Predictions of a model fitted to DFT for known or invented materials (not first-principles results).

formula, symmetry, functional, electron effective mass [electron masses]
Rb8Sr4Ge5PbS20, C2, ML-r²SCAN+rVV10, 1.41